Estimates, from a fitted model

Slide 4: InP0.71Sb0.29 at a glance
ML-estimated highest phonon frequency: 38.1 meV
Cd3H2SO7 / ML-estimated highest phonon frequency / 2500 cm-1
Lab notebook, p. 12: Fe(CO)₂, ML-estimated highest phonon frequency = 1552 wavenumbers
Just to confirm, the room-temperature ML-estimated highest phonon frequency of KAsS₂ is 46 meV.
Worth remembering: lithium manganese phosphide (LiMnP) has an ML-estimated maximum zone-centre phonon frequency of 396 cm-1.